crystal	symmetry	functional	formation energy [eV/atom]
Y6N3SeS2	C2/m	ML-r2SCAN	-2.04
orthorhombic Mg3Hf2Ca3	Pmmm	ML-r2SCAN	0.11